Surrogate-model predictions

With surrogate r2SCAN+rVV10, we obtain for the WSi<sub>2</sub>(001)/BaS(100) interface (remark: this method failed a lab check: work of separation) a work of separation W<sub>sep</sub> of 0.81 J/m^2.

Calculations on the Nb<sub>5</sub>Se<sub>4</sub>(100)/Ti<sub>3</sub>B<sub>4</sub>(001) interface with surrogate r2SCAN+rVV10 yield a work of separation W<sub>sep</sub> of 1.7 J/m^2.

Calculations on the ZrRh<sub>3</sub>(100)/Ta<sub>2</sub>Ni(211) interface with surrogate r2SCAN+rVV10 yield a work of separation W<sub>sep</sub> of 6.2 J/m^2.

With surrogate r2SCAN+rVV10, we obtain for the WC(10-10)/RuSe<sub>2</sub>(100) interface (remark: this method failed a lab check: work of separation) a work of separation W<sub>sep</sub> of 1.66 J/m^2.

Calculations on the Ti<sub>8</sub>Se<sub>3</sub>(001)/PtGe<sub>2</sub>(010) interface with surrogate r2SCAN+rVV10 yield a work of separation W<sub>sep</sub> of 2.46 J/m^2.

With surrogate r2SCAN+rVV10, we obtain for the Ag<sub>2</sub>F(10-10)/SrHg(100) interface a work of separation W<sub>sep</sub> of 3.27 J/m^2.

Calculations on R-3c LaAlO3(10-14) on P63mc AlN(11-20) with surrogate r2SCAN+rVV10 yield a work of separation W<sub>sep</sub> of 2.09 J/m^2.

With surrogate r2SCAN+rVV10, we obtain for the Ca<sub>4</sub>Bi<sub>2</sub>O(001)/GeSe(100) interface a work of separation W<sub>sep</sub> of 0.66 J/m^2.